Machine-learning estimates for materials that may not exist.

When CoSnSi₂ (P2/c) is calculated with ML-DFT-r2SCAN, the LSPR quality factor −ε′/ε″ (λ = 633 nm) is 0.02.
When BaIrGe₂ (Cmcm) is calculated with ML-DFT-r2SCAN, the LSPR quality factor −ε′/ε″ (λ = 633 nm) is 0.16.
We ran ML-DFT-r2SCAN on Nb₆RhIr (Pm-3) and found that its LSPR quality factor −ε′/ε″ (λ = 633 nm) is 0.15.
We ran ML-DFT-r2SCAN on LaAg₃Ga (Cmcm) and found that its LSPR quality factor −ε′/ε″ (λ = 633 nm) is 0.83.
When ordered Sr₀.₅Ca₀.₅Ni₃ (Amm2) is calculated with ML-DFT-r2SCAN, the LSPR quality factor −ε′/ε″ (λ = 633 nm) is 0.33.
When La₅YGa₆ (Immm) is calculated with ML-DFT-r2SCAN, the LSPR quality factor −ε′/ε″ (λ = 633 nm) is 0.16.
When Zr4Ni2RhGa (R-3m) is calculated with ML-DFT-r2SCAN, the LSPR quality factor −ε′/ε″ (λ = 633 nm) is 0.03.
We ran ML-DFT-r2SCAN on Au8Ga2Bi (C2/m) and found that its LSPR quality factor −ε′/ε″ (λ = 633 nm) is 0.89.
We ran ML-DFT-r2SCAN on YMn₆Pd₁₂Pt₂ (Pmma) and found that its LSPR quality factor −ε′/ε″ (λ = 633 nm) is 0.05.
When LiAgPb (P63/mmc) is calculated with ML-DFT-r2SCAN, the LSPR quality factor −ε′/ε″ (λ = 633 nm) is 0.65.
We ran ML-DFT-r2SCAN on HfPd₇Zn₅ (Imm2) and found that its LSPR quality factor −ε′/ε″ (λ = 633 nm) is 0.30.
We ran ML-DFT-r2SCAN on Sr2PdSn3Al4 (P-4m2) and found that its LSPR quality factor −ε′/ε″ (λ = 633 nm) is 0.01.
When Hf2CO (P63/mmc) is calculated with ML-DFT-r2SCAN, the LSPR quality factor −ε′/ε″ (λ = 633 nm) is 0.36.
When Bi₂SbTe₅ (R-3m) is calculated with ML-r2SCAN+rVV10, the LSPR quality factor −ε′/ε″ (λ = 633 nm) is 0.08.
We ran ML-DFT-r2SCAN on Zr3Ta4 (I4/mmm) and found that its LSPR quality factor −ε′/ε″ (λ = 633 nm) is 0.52.
We ran ML-DFT-r2SCAN on Bi₈P₃OSe₄ (R-3m) and found that its LSPR quality factor −ε′/ε″ (λ = 633 nm) is 0.00.